Approximate values from a learned model for materials that may not exist:

[ML-r2SCAN] CaZnSeS (P3m1): average lattice thermal conductivity κL at room temperature without isotope scattering (Boltzmann transport equation, r2SCAN) = 3.4 W/m-K
[ML-r2SCAN] Li13Ag3F16 (Ima2), at T = 300 K: isotopically pure lattice thermal conductivity = 1.63 W/m-K
[ML-r2SCAN] Ca2Al10SiSb6Te3S3 (F-43m), at T = 300 K: isotopically pure lattice thermal conductivity = 5.2 W/m-K
[ML-r²SCAN+rVV10] BeSbP (I212121), temperature: 300: average lattice thermal conductivity κL at room temperature without isotope scattering (Boltzmann transport equation, r2SCAN) = 26.3 W/m-K